# Approximate values from a learned model for materials that may not exist

Formula & Space group & Method & Result \\
\hline
Sr$_{2}$Zn$_{3}$Al$_{4}$Si & P-4m2 & ML-DFT-r2SCAN & reflectance (450 nm) 58.9 % \\
LiRuH$_{7}$ & P2$_{1}$/c & ML-r2SCAN+rVV10 & electron density of states mass 3.0 m_e \\
Li2B2Te3S & P21/m & ML-DFT-HSE06 & predicted least direct gap 2.13 eV \\
ordered TmAgSn$_{0.5}$Ge$_{0.5}$ & P6$_{3}$mc & ML-DFT-r2SCAN & mean sound speed 2.49 km/s \\